# ML estimates for known or invented materials

1. Mo4H7CuFO5 (#14): ML-r²SCAN+rVV10 and HSE06 static dielectric constant 9